a-Si₀.₆₄Y₀.₂₅Mg₀.₁₁O₁.₇₇ by an ML model of a learned potential => density ρ 3.1 g/cm3
amorphous Si88Sc12 oxide by an ML model of a learned potential => density ρ 2.3 g/cm3
a-Mg₀.₃₇La₀.₃₅Al₀.₁₉Si₀.₀₉O₁.₃₆ by an ML model of a learned potential => density ρ 4.4 g/cm3
amorphous Ti73Si27 oxynitride with 9% N by an ML model of a learned potential => density ρ 3.7 g/cm3
a-Te₀.₆₆As₀.₁₂Sb₀.₁₂Ge₀.₁ by an ML model of a learned potential => density ρ 5.6 g/cm3
a-Te₀.₄₉Ge₀.₃Sb₀.₁₃Si₀.₀₈ by an ML model of a learned potential => density ρ 5.3 g/cm3
amorphous As52Sc43Ti5 oxide by an ML model of a learned potential => density ρ 3.8 g/cm3
amorphous scandium aluminum oxynitride (Al/(Sc+Al) = 0.07, N/(N+O) = 0.07) by an ML model of a learned potential => density ρ 3.8 g/cm3
amorphous Si44S56 by an ML model of a learned potential => density ρ 1.8 g/cm3
amorphous gallium titanium lanthanum oxynitride (Ti/(Ga+Ti+La) = 0.1, La/(Ga+Ti+La) = 0.06, N/(N+O) = 0.23) by an ML model of a learned potential => density ρ 4.6 g/cm3
a-Al₀.₄₉Si₀.₄₃La₀.₀₈O₁.₇₁ by an ML model of a learned potential => density ρ 2.9 g/cm3
a-Se₀.₆₈Sb₀.₁₇Si₀.₀₉Ge₀.₀₆ by an ML model of a learned potential => density ρ 4.3 g/cm3
amorphous lanthanum silicon titanium oxynitride (Si/(La+Si+Ti) = 0.29, Ti/(La+Si+Ti) = 0.06, N/(N+O) = 0.17) by an ML model of a learned potential => density ρ 5.3 g/cm3
amorphous silicon scandium oxynitride (Sc/(Si+Sc) = 0.34, N/(N+O) = 0.05) by an ML model of a learned potential => density ρ 2.7 g/cm3
a-Si₀.₃₈Al₀.₃₆La₀.₂₆O₁.₆₉ by an ML model of a learned potential => density ρ 3.7 g/cm3
amorphous Sr44Si33Y23 oxynitride with 37% N by an ML model of a learned potential => density ρ 4.2 g/cm3